# Estimates from a network trained on simulations for known or invented materials (not first-principles results)

compound & symmetry & method & interband contribution to ε$_2$ at 1 eV \\
\hline
Mo$_5$AgY$_2$Si$_2$ & P4/mbm, tetragonal & ML-r2SCAN & 38 \\